Task: estimate the ML-r2SCAN and r2SCAN+rVV10 result for Al14 Cu3 Gd9 Ge3 S41 (#173).
Answer: electronic contribution to the dielectric constant 6.21

Q: What does ML-HSE06, on the structure from r2SCAN give for Ni1 O20 Pt3 Ru3 Sn2 Sr3 (#8)?
A: The electronic contribution to the dielectric constant is 5.12.

Task: estimate the ML-r²SCAN result for cesium niobium iodide (Cs<sub>3</sub>Nb<sub>2</sub>I<sub>9</sub>) (#194).
Answer: electronic contribution to the dielectric constant from r2SCAN 4.90

Task: estimate the ML-r2SCAN and HSE06 result for cadmium pyrophosphate (#15).
Answer: electronic contribution to the dielectric constant 2.87

Task: estimate the ML-HSE result for zinc manganese sulfide (Zn<sub>2</sub>MnS<sub>3</sub>) (#9).
Answer: electronic contribution to the dielectric constant 5.11

Task: estimate the ML-HSE result for manganese zirconium vanadium oxide (MnZrV<sub>2</sub>O<sub>6</sub>) (#1).
Answer: electronic contribution to the dielectric constant 4.98

Task: estimate the ML-HSE result for Ba1 O24 Sr7 Ti6 Zr2 (#166).
Answer: electronic contribution to the dielectric constant 4.79

Q: What does ML-HSE give for C<sub>8</sub>H<sub>24</sub>Cl<sub>2</sub>N<sub>2</sub>Si<sub>4</sub> (#14)?
A: The electronic contribution to the dielectric constant is 2.52.

Q: What does ML-r²SCAN give for B4 Be4 O21 Si4 Sr3 (#31)?
A: The electronic contribution to the dielectric constant is 2.87.

Task: estimate the ML-HSE result for Mn2 Na3 O14 P1 Ti4 (#1).
Answer: electronic contribution to the dielectric constant 3.78

Task: estimate the ML-r2SCAN and HSE06 result for B4 Cu1 Li6 O10 (#2).
Answer: electronic contribution to the dielectric constant 2.55

Q: What does ML-r²SCAN give for Ba4Ga4SiSb4 (P2/c)?
A: The electronic contribution to the dielectric constant is 14.5.

Task: estimate the ML-r²SCAN result for barium magnesium molybdenum oxide (BaMgMo<sub>2</sub>O<sub>8</sub>) (#164).
Answer: electronic contribution to the dielectric constant 2.99

Task: estimate the ML-HSE result for Ag1 Ga1 Se4 Si1 (#82).
Answer: electronic contribution to the dielectric constant 6.39

Q: What does ML-HSE give for Ga2BSb3O11 (I41md)?
A: The electronic contribution to the dielectric constant is 4.07.

Q: What does ML-r2SCAN and r2SCAN+rVV10 give for GaMo4Se8 (Imm2)?
A: The electronic contribution to the dielectric constant is 12.2.

Q: What does ML-PBEsol+U give for lithium copper rhodium fluoride (Li<sub>2</sub>CuRhF<sub>8</sub>) (#65)?
A: The electronic contribution to the dielectric constant is 3.85.

Q: What does ML-HSE give for calcium gallium tin oxide (Ca<sub>3</sub>Ga<sub>2</sub>Sn<sub>3</sub>O<sub>12</sub>) (#122)?
A: The electronic contribution to the dielectric constant is 3.47.

Task: estimate the ML-r2SCAN and r2SCAN+rVV10 result for ordered Mg<sub>0.2</sub>Cd<sub>0.8</sub>S (#160).
Answer: electronic contribution to the dielectric constant 5.06

Task: estimate the ML-HSE result for barium hydride bromide (#129).
Answer: electronic contribution to the dielectric constant 3.63

Task: estimate the ML-r²SCAN result for Ca1 Cd1 P2 S6 (#5).
Answer: electronic contribution to the dielectric constant from r2SCAN 5.02

Q: What does ML-r2SCAN+U and HSE06 give for Rb2Mo3OF11 (Cmm2)?
A: The electronic contribution to the dielectric constant is 2.72.

Q: What does ML-HSE give for Cs2 Dy3 Na2 Rb3 Se10 (#62)?
A: The electronic contribution to the dielectric constant is 4.74.

Q: What does ML-r²SCAN give for Cu3 Hf1 Li1 Pt2 S4 Te4 (#215)?
A: The electronic contribution to the dielectric constant is 11.0.